Estimates, from a fitted model

Recall that the ML-estimated shear wave velocity of Ir3N is 3.29 km/s.
Recall that the ML-estimated shear wave velocity of BaHo6S10 is 2.69 km/s.